ML estimates for possibly hypothetical materials (not calculations)

hexagonal PrSi₂P₂Ir₆ (No. 187)
functional: ML-DFT (r2SCAN)
bulk modulus B0: 241 GPa

a-FeMgB (atomic ratio Fe:Mg:B = 71:10:19)
functional: ML-DFT (r2SCAN)
remark: a learned potential made the glass
mass per unit volume: 6.5 g/cm^3